Rough figures, taken from calculations and perturbed at random

compound & system & theory & remark & binding energy (Fermi level at the conduction band's bottom) [eV] \\
\hline
corundum (Al2O3) & N on the O sublattice directly beside the Al vacancy & approximate HSE06 & N_O–v_Al(-4) may not be converged; N_O–v_Al can rearrange into a lower defect; v_Al can rearrange into a lower defect & -1.32 \\